# Predictions of a model fitted to DFT for materials that may not exist

Y0.43Al0.38Si0.19OxNy glass (N/(N+O) = 0.56); ML-r2SCAN+rVV10 (remark: a learned potential made the glass); energy of formation -2.34 eV per atom
Se20Si29Te51 glass; ML-r2SCAN+rVV10 (remark: a learned potential made the glass); energy of formation -0.08 eV per atom
In0.82Sc0.18O1.5 glass; ML-r2SCAN+rVV10 (remark: a learned potential made the glass); energy of formation -2.14 eV per atom
SiO2-ZnO-ZrO2 glass (17 mol% ZnO and 11 mol% ZrO2, balance SiO2); ML-r2SCAN+rVV10 (remark: a learned potential made the glass); energy of formation -2.86 eV per atom
Ga29Sb53Te18 glass; ML-r2SCAN+rVV10 (remark: a learned potential made the glass); energy of formation -0.01 eV per atom
amorphous Sn47Ga24Zr19In10 oxide; ML-r2SCAN+rVV10 (remark: a learned potential made the glass); energy of formation -2.18 eV per atom
P2O5-B2O3-SiO2 glass (34.7 mol% SiO2 and 18.2 mol% B2O3, balance P2O5); ML-r2SCAN+rVV10 (remark: a learned potential made the glass); energy of formation -2.45 eV per atom
S45Sb55 glass; ML-r2SCAN+rVV10 (remark: a learned potential made the glass); energy of formation -0.10 eV per atom
Al0.85Sr0.15O1.425 glass; ML-r2SCAN+rVV10 (remark: a learned potential made the glass); energy of formation -3.25 eV per atom
amorphous H52Hf25Ba23 oxynitride with 56% N; ML-r2SCAN+rVV10 (remark: a learned potential made the glass); energy of formation -1.92 eV per atom
amorphous Al91Nb9 oxynitride with 42% N; ML-r2SCAN+rVV10 (remark: a learned potential made the glass); energy of formation -2.35 eV per atom
amorphous Si59Nb41 oxide; ML-r2SCAN+rVV10 (remark: a learned potential made the glass); energy of formation -2.89 eV per atom
amorphous Sn44Al20Zn18In18 oxide; ML-r2SCAN+rVV10 (remark: a learned potential made the glass); energy of formation -2.01 eV per atom
In2O3-doped SiO2 glass (20.5 mol% In2O3); ML-r2SCAN+rVV10 (remark: a learned potential made the glass); energy of formation -2.56 eV per atom
B52Nb6Zr42 glass; ML-r2SCAN meta-GGA (remark: a learned potential made the glass); energy of formation -0.46 eV per atom
amorphous Ge57Se19Te24; ML-r2SCAN+rVV10 (remark: a learned potential made the glass); energy of formation 0.03 eV per atom